Estimates, from a fitted model

Table. ML-estimated E_g [electronvolts].
Fe2.55Cr0.45O4: 1.5
Na2CuGe3Se8: 1.8
Sr3AsN: 1.2
Co0.1Ga0.9P: 1.6
Cs0.2Rb0.8O (#140): 3.0
TiCuSe2: 0.56
Pr0.2Nd0.8Y3O6: 5.4
Rb2FeGe3Se8: 1.8
Tb0.1Si1.9O: 1.3
HTbCr2O8 (#2): 2.4
Eu2La7.25Sc0.75S15: 1.6
MnCuSF: 2.5
Si0.0756Pt0.0084Ge0.891Sn0.025: 0.64
Rb2Pd(ClBr2)2: 1.6
MgFe0.8Co3.2NiO8: 1.4
LaAl3S6 (#11): 3.1
K3Ho0.6Dy0.4Si2O7: 5.8
TaPbF7 (#11): 5.8
Ba2ScVO6: 2.5
ZnMnN2: 1.2
Cs2Ni3Se3.9S0.1: 1.0
LiRh(CN)4: 5.0
Al2.4Ga0.6O7P: 8.0
TbGa3B4O12: 6.0
Cd6Ga5Ag5Se4S12: 2.2
MoN2: 1.5
Sc0.21Ga0.79N: 3.6
C2ErI7 (#14): 2.5
V4Co5H22O26: 2.4
La3CuSnSe7: 1.8
ZnTe0.96Se0.04: 2.2
Zn6As6S17 (P212121): 2.4